Machine-learning estimates, not calculations

The Sn_Zn-C_i pair in wurtzite ZnO was studied in ML-HSE06, where its binding energy of the complex formed via Sn_Zn(+2) + C_i(+1) → Sn_Zn–C_i(+3) equals -1.06 eV.